Learned estimates of DFT results for real and hypothetical materials (not first-principles results)

Ag3 In2 La1 (R3)
functional: ML-r2SCAN
vm: 1.8 km s⁻¹

Ca3In2Ag2PbSe8 (P-42m)
functional: ML-r2SCAN+rVV10
vm: 2.0 km s⁻¹

As2 F11 Li1 (I4/mcm)
functional: ML-r2SCAN
vm: 2.1 km s⁻¹

Co13 Ge12 La9 Pt1 Sc4 (Cmcm)
functional: ML-r2SCAN
vm: 2.9 km s⁻¹

V2CoZn (P4/mmm)
functional: ML-r2SCAN
vm: 3.5 km s⁻¹

Ca2Ni4GeGa3 (P-4m2)
functional: ML-r2SCAN
vm: 2.4 km s⁻¹

Al2Pt9Mg (Pca21)
functional: ML-r2SCAN
vm: 2.5 km s⁻¹

Al9 Au2 Y3 (Immm)
functional: ML-r2SCAN
vm: 3.6 km s⁻¹

Ta4N (Pm-3m)
functional: ML-r2SCAN
vm: 2.9 km s⁻¹

Ag1 Ge1 S4 (P-1)
functional: ML-r2SCAN
vm: 1.9 km s⁻¹

Y7Hf (Fm-3m)
functional: ML-r2SCAN
vm: 2.3 km s⁻¹

La2 O3 (Ia-3)
functional: ML-r2SCAN
vm: 3.0 km s⁻¹

Ba1 Cu2 Hf1 Ir2 (Cmmm)
functional: ML-r2SCAN
vm: 2.0 km s⁻¹

Zr4GeP2 (C2221)
functional: ML-r2SCAN
vm: 3.8 km s⁻¹

Br3 H24 Ir1 Se4 Ti14 (P-1)
functional: ML-r2SCAN+rVV10
vm: 2.7 km s⁻¹

Al2 Au3 Mn1 Pd3 Te9 (Cmmm)
functional: ML-r2SCAN
vm: 1.6 km s⁻¹